Rough figures, taken from calculations and perturbed at random

monoclinic HfO2, barium–yttrium complex (Ba(Hf)–Y(Hf)) / approximate HSE06 (remark: Ba_Hf–Y_Hf(0) has rearranged away from the named sites; the host may rearrange around Ba_Hf–Y_Hf(0); Ba_Hf–Y_Hf(-1) has rearranged away from the named sites; the host may rearrange around Ba_Hf–Y_Hf(-1)) / transition level above valence band (0/-1) 0.57 eV